formula, theory, remark, work of separation [J m⁻²]
Cd (0001) on top of Nb-ended NbB2 (0001), ML-r2SCAN+rVV10, this method failed a lab check, 3.0
W (110) on top of TaN-ended tungsten carbide-structured TaN (10−11), ML-r2SCAN+rVV10, this method failed a lab check, 4.4